Estimated by a model fitted to DFT

Ga₂O₃(112̄0) (corundum type)/Sc(0001) interface; surrogate r2SCAN+rVV10 (remark: this method failed a lab check: a work of adhesion's change between two substrates); work of separation 3.92 J m⁻²
hexagonal TiB₂(0001) on cubic TiIr₃(110); surrogate r2SCAN+rVV10; work of separation 6.59 J m⁻²
rhombohedral RbIO₃(112̄0) on scheelite-type CaZnF₄(112); surrogate r2SCAN+rVV10; work of separation 0.73 J m⁻²
monoclinic MoO₂(010) on cubic LaS(100); surrogate r2SCAN+rVV10; work of separation 1.9 J m⁻²
Pmmn Cu3Al(100) on Cmcm Hf3AlN(001); surrogate r2SCAN+rVV10; work of separation 3.09 J m⁻²
hexagonal PdTe(0001) on tetragonal Ti₅Te₄(100); surrogate r2SCAN+rVV10; work of separation 1.07 J m⁻²
cubic TiRu(100) on tetragonal HfH₂(101); surrogate r2SCAN+rVV10; work of separation 3.62 J m⁻²
Pmmn Cu3Al(001) on P21/c BaO2H2(001); surrogate r2SCAN+rVV10 (remark: this method failed a lab check: work of separation); work of separation 0.87 J m⁻²
I4/m Nb5Te4(100) on Fd-3m Bi2Ir2O7(110); surrogate r2SCAN+rVV10; work of separation 1.54 J m⁻²
orthorhombic Pd₇Se₄(010) on rhombohedral KNdTe₂(101̄1); surrogate r2SCAN+rVV10 (remark: this method failed a lab check: work of separation); work of separation 1.06 J m⁻²
marcasite-type NiSb₂(010) on monoclinic HfZrO₄(102) [ferroelectric hafnia (210)]; surrogate r2SCAN+rVV10 (remark: this method failed a lab check: work of separation); work of separation 0.62 J m⁻²
hexagonal Sc₅Ge₃(101̄1) on B2 HoRh(110); surrogate r2SCAN+rVV10; work of separation 2.45 J m⁻²
monoclinic InNbO₄(110) on rhombohedral LaAlO₃(112̄0); surrogate r2SCAN+rVV10; work of separation 2.18 J m⁻²
rutile-structured ZnF₂(110)/K(110) interface; surrogate r2SCAN+rVV10 (remark: this method failed a lab check: a work of adhesion's change between two substrates); work of separation 0.84 J m⁻²
trigonal SiTe₂(0001) on rhombohedral AgScO₂(011̄2); surrogate r2SCAN+rVV10 (remark: this method failed a lab check: work of separation); work of separation 0.41 J m⁻²
TaN(101̄0) (P6̄2m) on cubic TbHg(100); surrogate r2SCAN+rVV10; work of separation 3.86 J m⁻²
rhombohedral Ni₃S₂(101̄1) on 1T-PdTe₂(0001); surrogate r2SCAN+rVV10; work of separation 0.91 J m⁻²
Fd-3m YPt2(100) on Fdd2 Y3Ge5(010); surrogate r2SCAN+rVV10; work of separation 2.38 J m⁻²
D03 LaMg₃(111) on orthorhombic BaSi₂O₅(100); surrogate r2SCAN+rVV10 (remark: this method failed a lab check: work of separation); work of separation 0.93 J m⁻²
cubic CeO₂(111) on monoclinic PrNbO₄(221̄); surrogate r2SCAN+rVV10; work of separation 1.62 J m⁻²
tetragonal Ba₂SnO₄(001) on cubic SrF₂(111); surrogate r2SCAN+rVV10; work of separation 0.34 J m⁻²
tetragonal Co₂B(110) on MAX-phase Ti₂AlN(0001); surrogate r2SCAN+rVV10; work of separation 5.57 J m⁻²
tetragonal ZnCN₂(110) on rhombohedral RbTmO₂(101̄4); surrogate r2SCAN+rVV10; work of separation 0.67 J m⁻²
trigonal Ti₆O(0001) on CsCl-type HoHg(111); surrogate r2SCAN+rVV10; work of separation 3.09 J m⁻²
monoclinic TaSe₃(001) on tetragonal Nb₃Si₂(110); surrogate r2SCAN+rVV10; work of separation 2.65 J m⁻²
cubic ScAl₃(110) on tetragonal Na₂HgO₂(110); surrogate r2SCAN+rVV10 (remark: this method failed a lab check: work of separation); work of separation 2.52 J m⁻²
monoclinic MoO₂(100) on tetragonal FePt(100); surrogate r2SCAN+rVV10; work of separation 2.26 J m⁻²
Pm-3m FeRh(110) on I4/mmm XeF2(101); surrogate r2SCAN+rVV10 (remark: this method failed a lab check: work of separation); work of separation 3.04 J m⁻²
hexagonal SrAg₅(0001) on monoclinic BiO₂(100); surrogate r2SCAN+rVV10 (remark: this method failed a lab check: work of separation); work of separation 2.59 J m⁻²
tetragonal NbPd₃(112) on orthorhombic SrCaSi(001); surrogate r2SCAN+rVV10 (remark: this method failed a lab check: work of separation); work of separation 2.22 J m⁻²
cubic Cu₃Au(100) on cubic PdCu₃(111); surrogate r2SCAN+rVV10; work of separation 3.48 J m⁻²
B2 YAg(100) on cubic SnTe(100); surrogate r2SCAN+rVV10 (remark: this method failed a lab check: work of separation); work of separation 2.17 J m⁻²